Estimated by a model fitted to DFT

## Ca(100) covered by TiIr3(110)
ML-estimated r²SCAN+rVV10 results
ideal work of separation: 2.9 J/m2

## CuCl(110) covered by Co2AlSi2(11-20)
ML-estimated r²SCAN+rVV10 results
remark: this method failed a lab check: work of separation
ideal work of separation: 1.1 J/m2

## AgYTe2(100) covered by Ni(110)
ML-estimated r²SCAN+rVV10 results
remark: this method failed a lab check: work of separation
ideal work of separation: 2 J/m2

## LaSeF(10-10) covered by Ho2O2Se(01-11)
ML-estimated r²SCAN+rVV10 results
ideal work of separation: 0.6 J/m2

## Pnnm NiSb2(101) on F-43m ZnTe(110)
ML-estimated r²SCAN+rVV10 results
remark: this method failed a lab check: work of separation
ideal work of separation: 0.6 J/m2

## MgI2(0001) covered by LaRu2(111)
ML-estimated r²SCAN+rVV10 results
remark: this method failed a lab check: work of separation
ideal work of separation: 0.5 J/m2

## W5Si3(100) covered by Cr2AlC(0001)
ML-estimated r²SCAN+rVV10 results
ideal work of separation: 3.8 J/m2

## BaF2(111) covered by Cu3Au(110)
ML-estimated r²SCAN+rVV10 results
remark: this method failed a lab check: work of separation
ideal work of separation: 0.7 J/m2